Approximate values from a learned model (not calculations):

We ran ML-HSE06 on the (22-3) facet of Rb2TlGaSn4 (Cc, monoclinic) (from the bulk band edges) and found that its valence band maximum below the vacuum level is 3.4 eV. When the (010) facet of CaTiN2 (Pmmn, orthorhombic) (from the bulk band edges) is calculated with ML-HSE06, the valence band maximum below the vacuum level is 4.4 eV. When the (01-12) facet of Pa2O4S (R-3m, rhombohedral) (from the bulk band edges) is calculated with ML-HSE06, the valence band maximum below the vacuum level is 6.5 eV. When the (22-3) facet of C10H11ClO3 (Cc, monoclinic) (from the bulk band edges) is calculated with ML-HSE06, the valence band maximum below the vacuum level is 6.3 eV. We ran ML-HSE06 on the (01-18) facet of Tl4Ge8S3 (R-3m, rhombohedral) (from the bulk band edges) and found that its valence band maximum below the vacuum level is 4.3 eV. When the (100) facet of C5H3BiCuNS (P21/c, monoclinic) (from the bulk band edges) is calculated with ML-r2SCAN+rVV10, the valence band maximum below the vacuum level is 4.1 eV. We ran ML-r2SCAN on the (01-1) facet of Cu2Be2GeO5 (P1, triclinic) (from the bulk band edges) and found that its valence band maximum below the vacuum level is 4.9 eV. We ran ML-HSE06 on the (02-21) facet of LiBiO3 (R-3, rhombohedral) (from the bulk band edges) and found that its valence band maximum below the vacuum level is 8.6 eV. When the (001) facet of Ge4H6DyFO6 (C2/m, monoclinic) (from the bulk band edges) is calculated with ML-r2SCAN+rVV10 (remark: 4f levels left out), the valence band maximum below the vacuum level is 6.7 eV. We ran ML-r2SCAN+rVV10 on the (101) facet of Cs3CdCl5 (I4/mcm, tetragonal) (from the bulk band edges) and found that its valence band maximum below the vacuum level is 6.7 eV. We ran ML-HSE06 on the (111) surface of GaGeBO5 (Fddd) (from the bulk band edges) and found that its valence band maximum below the vacuum level is 8.7 eV. We ran ML-HSE06 on the (010) facet of Li6Si2OSe6 (P21/c, monoclinic) (from the bulk band edges) and found that its valence band maximum below the vacuum level is 6.0 eV. We ran ML-HSE06 on the (112) surface of ErBi2O4Br (P4/mmm) (from the bulk band edges) (remark: 4f levels left out) and found that its valence band maximum below the vacuum level is 6.4 eV. We ran ML-r2SCAN on the (40-3) facet of Ba2PtZrO6 (C2/m, monoclinic) (from the bulk band edges) and found that its valence band maximum below the vacuum level is 5.3 eV. When the (101) surface of Ca2MgN2 (Ibam) (from the bulk band edges) is calculated with ML-r2SCAN, the valence band maximum below the vacuum level is 2.7 eV. When the (100) facet of SrS2O7 (Pa-3, cubic) (from the bulk band edges) is calculated with ML-r2SCAN+U, the valence band maximum below the vacuum level is 9.0 eV. We ran ML-HSE06 on the (01-15) surface of Ba2MgB6O12 (R-3) (from the bulk band edges) and found that its valence band maximum below the vacuum level is 7.7 eV. When the (11-21) facet of MgTa2O6 (P-31m, trigonal) (from the bulk band edges) is calculated with ML-HSE06, the valence band maximum below the vacuum level is 8.7 eV. When the (001) surface of RbGa3F8 (P4/nmm) (from the bulk band edges) is calculated with ML-HSE06, the valence band maximum below the vacuum level is 6.3 eV. We ran ML-HSE06 on the (001) facet of Tl-leucite (TlAlSi2O6) (from the bulk band edges) and found that its valence band maximum below the vacuum level is 7.4 eV. When the (012) facet of CuGaS2 (Pca21, orthorhombic) (from the bulk band edges) is calculated with ML-HSE06, the valence band maximum below the vacuum level is 6.0 eV. When the (012) facet of KTlBr4 (P212121, orthorhombic) (from the bulk band edges) is calculated with ML-HSE06, the valence band maximum below the vacuum level is 7.6 eV. When the (011) facet of Ba3Sr2Bi10Se20 (Imma, orthorhombic) (from the bulk band edges) is calculated with ML-r2SCAN+rVV10, the valence band maximum below the vacuum level is 5.2 eV. We ran ML-HSE06 on the (010) facet of SnB5O7F3 (Cmc21, orthorhombic) (from the bulk band edges) and found that its valence band maximum below the vacuum level is 8.4 eV.